Properties predicted by machine learning for real and hypothetical materials (not simulated directly):

When glassy Si–Al–O–N (23.9 at.% Si, 17.3 at.% Al, 28.8 at.% O and 30 at.% N) is calculated with ML-r2SCAN+rVV10 (remark: a learned potential made the glass), the density is 2.9 g/cm³. When amorphous Al47Ti36La17 oxide is calculated with ML-r2SCAN+rVV10 (remark: a learned potential made the glass), the formation energy is -3.4 eV/atom. We ran ML-r2SCAN+rVV10 on glassy Ga19.4Sn13.9Zr3.3O63.4 (remark: a learned potential made the glass) and found that its density is 5.9 g/cm³. When amorphous SiO2/HfO2 with an oxide layer of 75% Sm and 25% Ce is calculated with ML-DFT (r2SCAN) (remark: a learned potential made the glass; this method failed a lab check; the HfO2 is largely crystalline), the threshold shift is -0.49 V. When glassy AsSbTe (atomic ratio As:Sb:Te = 57:10:33) is calculated with an ML model of a learned potential, the density is 5.3 g/cm³. When P21/m ZrSe3(001) on Pm-3m SrTiO3(100) is calculated with ML-r2SCAN+rVV10 with HSE06 band edges, the valence offset (film less substrate) is 0.6 eV. We ran ML-r2SCAN+U on the (0001) surface of Cr2(SO4)3 [#148] and found that its surface energy is 0.9 J/m2. When the AlGaN2(000-1)/Pt2Ga3 interface is calculated with ML-r2SCAN with HSE06 band edges (remark: this method failed a lab check), the electron barrier is 2.2 eV. We ran ML-r2SCAN+rVV10 on monolayer α-In2Se3 (tetrahedral In down) on Rh(100) and found that its unrelaxed work of separation is 3.2 J/m². We ran ML-DFT (r2SCAN) on CaAl6Cu3Ag5S14 [R-3m] and found that its bulk modulus is 85 GPa. We ran ML-hybrid DFT (HSE06) on glassy GaGeSeS (atomic ratio Ga:Ge:Se:S = 41:29:20:10) (remark: a learned potential made the glass) and found that its predicted gap without tail states is 1.9 eV. When BaLaSi [#198] is calculated with ML-DFT (r2SCAN), the mean linear thermal expansion at 300 K is 12 ppm/K.